Estimated by a model fitted to DFT

We ran ML-estimated HSE06 on P on O's site next to Re on Si's site in HfSiO4 in I41/amd (remark: shallow levels aren't counted) and found that its (0/-1) level relative to the valence band maximum is 4.97 eV. When a nearest-neighbor Al_Hf–Si_O pair in monoclinic HfO2 is calculated with ML-estimated HSE06 (remark: shallow levels aren't counted), the (+5/+3) level relative to the valence band maximum is 2.08 eV. We ran ML-HSE06 on a nearest-neighbor Be_Si–Cl_C pair in 3C-SiC in F-43m (remark: shallow levels aren't counted) and found that its (+1/-1) level relative to the valence band maximum is 2.22 eV. When a nearest-neighbor S_O–Be_i pair in monoclinic Ga2O3 is calculated with ML-predicted HSE06 (remark: shallow levels aren't counted), the (+6/+4) level relative to the valence band maximum is 0.73 eV. When Ag on Zr's site next to Fe on Zr's site in monoclinic ZrO2 in P21/c is calculated with ML-HSE06 (remark: shallow levels aren't counted), the (-1/-2) level relative to the valence band maximum is 1.43 eV. We ran ML-predicted HSE06 on a nearest-neighbor Fe_Al–Y_Al pair in corundum (Al2O3) (remark: shallow levels aren't counted) and found that its (0/-1) level relative to the valence band maximum is 4.2 eV. We ran ML-estimated HSE06 on Se on O's site next to Ti on Zn's site in wurtzite ZnO in P63mc (remark: shallow levels aren't counted) and found that its (+2/+1) level relative to the valence band maximum is 2.19 eV. When a nearest-neighbor Hf_Al–C_i pair in wurtzite AlN in P63mc is calculated with ML-estimated HSE06 (remark: shallow levels aren't counted), the (+5/+3) level relative to the valence band maximum is 0.18 eV. When a nearest-neighbor Mn_i–N_i pair in diamond cubic Si is calculated with estimated HSE06 (remark: shallow levels aren't counted), the (+1/0) level relative to the valence band maximum is 0.6 eV. When a nearest-neighbor V_Ge–Na_i pair in diamond-cubic Ge is calculated with ML-HSE06 (remark: shallow levels aren't counted), the (-1/-2) level relative to the valence band maximum is 0.3 eV. We ran ML-predicted HSE06 on a nearest-neighbor Ge_Ga–V_In pair in monoclinic InGaZnO4 in P2/m (an ordered alloy) (remark: shallow levels aren't counted) and found that its (+1/-1) level relative to the valence band maximum is 1.06 eV. When a nearest-neighbor Ge_Si–Cr_i pair in α-quartz SiO2 in P3221 is calculated with estimated HSE06 (remark: shallow levels aren't counted), the (0/-1) level relative to the valence band maximum is 7.02 eV. When a nearest-neighbor Br_O–Si_La pair in A-La2O3 is calculated with ML-estimated HSE06 (remark: shallow levels aren't counted), the (+2/0) level relative to the valence band maximum is 4.45 eV. When a nearest-neighbor La_Hf–Na_i pair in monoclinic ordered Hf0.5Zr0.5O2 in Pc (an ordered alloy) is calculated with ML-HSE06 (remark: shallow levels aren't counted), the (+1/0) level relative to the valence band maximum is 0.61 eV. We ran ML-predicted HSE06 on a nearest-neighbor C_O–Cl_O pair in c-In2O3 (remark: shallow levels aren't counted) and found that its (+7/+5) level relative to the valence band maximum is 1 eV. We ran surrogate HSE06 on a nearest-neighbor S_C–Sb_C pair in cubic C in Fd-3m (remark: shallow levels aren't counted) and found that its (+1/0) level relative to the valence band maximum is 2.75 eV.